Estimates, from a fitted model

# ML-estimated highest zone-center phonon frequency [wavenumbers]; ML-estimated Debye temperature Θ_D [K]; ML-estimated bulk modulus [GPa]; ML-estimated point of fusion [K]
LaCl<sub>6</sub>C<sub>3</sub>O<sub>9</sub> (P-1, No. 2): 1700 197 12.7 432
FeMgO<sub>2</sub>: 530 622 153 2070
BaCa2GeMoO8: 920 382 77 1594
V0.04Ta1.96H0.94: 1100 309 209 1946
LaSmO<sub>3</sub>: 580 388 136 2512
Ta<sub>0.7</sub>Nb<sub>1.3</sub>O<sub>2</sub>F<sub>3</sub>: 810 361 101 1450
Cs2LiMn(InN)6: 610 278 78 1221
Mg2Ga2S5: 480 325 51 1330
W<sub>2</sub>Fe<sub>2</sub>BaO<sub>12</sub>: 980 323 68 1272
FeRbI<sub>3</sub>: 200 116 14.3 769
BiPF<sub>8</sub>: 880 234 23.2 505
Zn<sub>3</sub>O<sub>4</sub>: 650 424 150 1515
K<sub>0.98</sub>Ba<sub>0.02</sub>FeMn<sub>0.02</sub>Hg<sub>0.01</sub>O<sub>1.98</sub>: 740 353 64 1460
Ga1.1Fe0.9O3: 700 580 209 1735
PtLi<sub>2</sub>Cl<sub>6</sub>: 380 210 22.8 657
Si<sub>3</sub>AgTe<sub>2</sub> (Fddd, No. 70): 450 226 44.4 1006